- cubic TaIr3(110)/cubic CoSi2(111) junction: ML-r2SCAN+rVV10 (remark: this method failed a lab check) interfacial work of separation 4.7 J/m²
- hexagonal Sc5Si3(0001)/trigonal InSiTe3(0001) junction: ML-r2SCAN+rVV10 (remark: this method failed a lab check) interfacial work of separation 2.0 J/m²
- tetragonal BaZrN2(001)/tetragonal InGaP2(001) [zincblende (100)] junction: ML-r2SCAN+rVV10 (remark: this method failed a lab check) interfacial work of separation 1.4 J/m²
- hexagonal Ti(0001)/tetragonal TbPO4(100) junction: ML-r2SCAN+rVV10 (remark: this method failed a lab check) interfacial work of separation 1.6 J/m²
- cubic Co2MnSi(111)/CsCl-type TiRe(100) junction, coincidence cell 3: ML-r2SCAN+rVV10 (remark: this method failed a lab check) interfacial work of separation 6.0 J/m²
- tetragonal CuAl2(101)/trigonal CaSb2O6(11-20) junction: ML-r2SCAN+rVV10 (remark: this method failed a lab check) interfacial work of separation 2.8 J/m²
- orthorhombic AlO2H(100)/zircon-type YVO4(100) junction: ML-r2SCAN+rVV10 (remark: this method failed a lab check) interfacial work of separation 0.9 J/m²
- orthorhombic Sr2Sn(001)/rhombohedral RbSmS2(10-11) junction: ML-r2SCAN+rVV10 (remark: this method failed a lab check) interfacial work of separation 0.6 J/m²
- rhombohedral SrSn2As2(0001)/MgCu2-type YNi2(100) junction: ML-r2SCAN+rVV10 (remark: this method failed a lab check) interfacial work of separation 2.0 J/m²
- Fm-3m MgO(100) on Fm-3m NaI(100): ML-r2SCAN+rVV10 (remark: this method failed a lab check) interfacial work of separation 0.3 J/m²
- orthorhombic YSi(010)/monoclinic Pt5Se4(001) junction: ML-r2SCAN+rVV10 (remark: this method failed a lab check) interfacial work of separation 2.1 J/m²
- P63/mcm Hf5Ge3(10-10) on F-43m ZnTe(110): ML-r2SCAN+rVV10 (remark: this method failed a lab check) interfacial work of separation 2.0 J/m²
- rhombohedral BaGeF6(11-20)/tetragonal SnO2(100) junction, coincidence cell 2: ML-r2SCAN+rVV10 (remark: this method failed a lab check) interfacial work of separation 0.6 J/m²
- tetragonal MgF2(101)/tetragonal BaTiO3(110) junction: ML-r2SCAN+rVV10 (remark: this method failed a lab check) interfacial work of separation 1.3 J/m²
- tetragonal Na2HgO2(001)/InSe(0001) (P63/mmc) junction: ML-r2SCAN+rVV10 (remark: this method failed a lab check) interfacial work of separation 0.3 J/m²
- NiAs-type RhTe(10-10)/hexagonal MoP(10-11) junction: ML-r2SCAN+rVV10 (remark: this method failed a lab check) interfacial work of separation 2.0 J/m²